Estimates, from a fitted model

For each compound: ML-estimated bandgap [electron volts]; ML-estimated highest zone-centre phonon frequency [cm⁻¹]; ML-estimated Debye temperature [kelvins]; ML-estimated Young modulus [GPa]; ML-estimated bulk modulus B [gigapascals]
Cd0.99Co0.01S 2.49 288 216 48 61
InSb0.05P0.95 1.23 322 295 80 67
PTeY (F-43m) 0.69 350 287 100 66
CdSbS3 1.91 343 210 44 34.2
Lu2FeCoO6 1.51 674 420 220 186
Li0.95K0.05F 12.47 368 657 100 64
AgRhSnS4 1.14 371 245 70 83
Ba8Nb2Bi3BrO17 3.01 745 262 80 61
Li2MgGeO4 6.01 774 587 120 82
SmH2BrO5 4.74 1992 308 60 54
Li2Mn3(SeO3)4 4.22 864 336 58 45.2
Sc0.8Cr0.2F3 5.34 635 474 110 74
Cs0.32Rb0.68LuZnS3 3.26 352 221 52 32.9
InH6C2SeCl3 3.25 2933 173 13 9.6
Rb6HSb4Br19 2.44 408 131 17 12.9
Ag3Fe2InSe6 0.93 241 175 40 46.8